# A fitted model's guesses for real and hypothetical materials

amorphous Mo18Se82
functional: ML-r2SCAN+rVV10
remark: a learned potential made the glass
density: 4.57 g/cm^3

glassy (In2O3)0.27(SnO2)0.369(Al2O3)0.149(SiO2)0.213
functional: ML-r2SCAN+rVV10
remark: a learned potential made the glass
density: 5.47 g/cm^3

glassy Sb19Te46Se35 (at.%)
functional: ML-r2SCAN+rVV10
remark: a learned potential made the glass
density: 5.46 g/cm^3

glassy (La2O3)0.512(MgO)0.45(Y2O3)0.039
functional: ML-r2SCAN+rVV10
remark: a learned potential made the glass
density: 5.60 g/cm^3